These calculated values have been blurred a little, so none is exact

1. monoclinic HfO2, nearest-neighbor pair of silicon substituting for hafnium and a carbon atom occupying an oxygen site: approximate HSE06 thermodynamic +4/+3 level above the valence band 2.25 eV
2. m-ZrO2, La_Zr-H_i pair: approximate HSE06 thermodynamic +1/0 level above the valence band 0.38 eV
3. Pt in Fm-3m, silicon hopping via vacancies, fcc, on Pt's site, paired with a vacancy of Pt: approximate r2SCAN (remark: The final single points moved r2SCAN's barrier by -0.10 eV, so it depends on the k-points, or on which electronic state a run finds) activation energy for migration (in all three dimensions) 0.15 eV
4. 3C-SiC in F-43m, nearest-neighbour pair of an interstitial H atom and O substituting for C: approximate HSE06 ε(+3/+1) above the valence band maximum 0.38 eV
5. α-GaN, nearest-neighbor pair of F at a N site and a C_N substitution: approximate HSE06 binding energy when E_F lies at the conduction band's bottom 0.23 eV
6. diamond cubic Si in Fd-3m, As on Si's site next to Sn on Si's site: approximate HSE06 binding energy of the +1 complex 0.62 eV
7. BN in P63/mmc, mobile interstitial Zn in the +2 charge state, hexagonal: approximate r2SCAN rate-limiting migration barrier (within the (0 0 1) plane) 0.36 eV
8. zinc-blende CdTe, Ag on Cd's site next to a vacancy of Te: approximate HSE06 binding energy for all-neutral constituents 1.33 eV
9. 2H-AlN, N interstitial directly beside Zr substituting for Al: approximate HSE06 binding energy with the Fermi level at mid-gap 1.6 eV
10. alpha-Al2O3 in R-3c, H_i interstitial beside the oxygen vacancy: approximate HSE06 pair binding energy for a Fermi level at the conduction band's bottom 0.8 eV
11. Y2O3, interstitial Ru atom in charge state +1, bixbyite, unpaired electrons: 1: approximate r2SCAN (remark: If the spin changes on the way, to 3 unpaired electrons, the barrier in r2SCAN could be as low as 2.10 eV; If the spin changes on the way, to 3 unpaired electrons, the barrier in HSE06 could be as low as 2.14 eV) migration enthalpy (in all three dimensions) 2.23 eV
12. beta-Si3N4 in P63/m, Hf substituting for Si and one Hf atom in place of a host Si atom side by side: approximate HSE06 (remark: some electrons of Hf_Si–Hf_Si(-3) may be the host's own; some electrons of Hf_Si(-2) may be the host's own) binding energy (attraction positive) for Hf_Si(-2) + Hf_Si(-1) → Hf_Si–Hf_Si(-3) -0.05 eV
13. diamond (C), vacancy of C next to interstitial H: approximate HSE06 transition level below conduction band (-1/-2) 0.59 eV
14. SiO2 in P3221, P atom at an interstitial site in the -1 charge state, α-quartz: approximate r2SCAN diffusion barrier (along [0 0 1]) 1.65 eV
15. molybdenite (MoS2) in P63/mmc, nearest-neighbor pair of a S vacancy and Ta at a Mo site: approximate HSE06 (-1/-2) level measured from the valence band maximum 1.03 eV
16. MgO, B(i), q = +3, rock-salt: approximate HSE06 energy barrier for diffusion (excluding formation) (in all three dimensions) 3.08 eV
17. Hf0.5Zr0.5O2 in hafnia's polar orthorhombic form, with Hf and Zr in alternate (001) planes, Sc on the Hf sublattice paired with Ta occupying one Hf site at nearest-neighbour distance: approximate HSE06 +1/0 level relative to the VBM 0.66 eV
18. β-Ga2O3, Ca on Ga's site next to Ge on Ga's site: approximate HSE06 binding energy of the 0 complex 0.24 eV
19. bixbyite In2O3 in Ia-3, nearest-neighbor pair of a Mg atom occupying an In site and Al replacing an In atom: approximate HSE06 binding energy (positive if they attract) (Fermi level at the conduction band's bottom) 0.21 eV
20. fluorite CaF2, substitutional Na on the Ca site with the Ca vacancy as its nearest neighbour: approximate HSE06 (remark: Na_Ca–v_Ca(-3) may not be converged) energy of the -2/-3 transition above the valence band top 2.81 eV
21. TiO2 in I41/amd, vacancy-mediated Y_Ti (V_Ti partner) [-5], anatase: approximate r2SCAN (remark: The guest and the vacancy have formal charges of one sign, so they may repel, and be kept together only by the definition) long-range migration barrier (along [0 1 0]) 1.49 eV
22. LiTaO3 in R3c, Ge migration by the interstitial mechanism, rhombohedral, charge +4: approximate HSE06 long-range migration barrier (in all three dimensions) 3.18 eV